Machine-learning estimates, not calculations

ML-r2SCAN+rVV10 run on R-3m RbLuSe2 (10-14)/Pnma SnS (100) interface finished: work of separation = 0.4 J/m²
ML-r2SCAN+rVV10 run on Ta (110) bonded to WSi2 (001) (remark: this method has passed no lab check, and failed one on pairs that react) finished: work of separation = 4.6 J/m²
ML-r2SCAN+rVV10 run on P4/mcc TaTe4 (100)/R-3m HgIn (10-14) interface finished: work of separation = 0.7 J/m²
ML-r2SCAN+rVV10 run on Pm-3n V3Si(110) on P-3m1 HfS2(0001) (remark: this method failed a lab check: work of separation) finished: work of separation = 2.5 J/m²